Compound & Theory & Remark & Effective work function [eV] \\
\hline
largely disordered BeMo on amorphous HfO2 & ML-r²SCAN & a learned potential made the glass; this method failed a lab check & 3.89 \\
crystalline MoYC$_2$ on top of a-HfO$_2$, with 2 interfacial O atoms per nm² & ML-r²SCAN & a learned potential made the glass; this method failed a lab check & 3.59 \\